Estimates for ideal, clean interfaces

[surrogate r²SCAN+rVV10] Cu2SnTe3 (101) [Imm2] on top of Fe3Al2Si4 (010) [Cmcm]: work of separation W_sep = 1.94 J/m^2